Output of a DFT surrogate for real and hypothetical materials:

ML-r2SCAN+rVV10 with HSE06 band edges predicts that a MoSe2(0001) [P63/mmc]/SnO2(100) [P42/mnm] stack has a band offset CBM(MoSe2) − CBM(SnO2) of 1.7 eV. ML-r²SCAN predicts that Al2 Au1 Co1 Cr3 Sr1 [P4mm] has a reflectivity (550 nm) of 50 %. ML-r2SCAN+rVV10 gives K3 Li1 Se8 U3 [R-3m] an estimated direct band gap of 0.5 eV. ML-r²SCAN predicts that LiSr2OsP4 [P21/m] has an E_form (SOC) of -0.8 eV per atom. ML-r²SCAN gives Ga8 Ir1 Sn4 Y7 [R3] a DOS at the Fermi level of 0.35 per eV per atom. ML-r²SCAN predicts that Cr1 Pt2 Si1 [Pmmm] has a universal anisotropy index A^U of 1.4. ML-r²SCAN gives Ca2 Ir1 O4 [I4/mmm] a magnitude of the spin polarisation P at the Fermi energy of 55 %. ML-r²SCAN gives B1 Ba1 F1 Mg1 O3 [P-6] a phonon free energy at 50 K of 80 meV per atom.